formula, symmetry, theory, formation enthalpy [eV atom⁻¹]
La4Ti2NbOs2C5, P4/mbm, ML-DFT (r2SCAN), -0.42
SrSiAs2O8, "C2/m, monoclinic", ML-DFT (r2SCAN), -2.13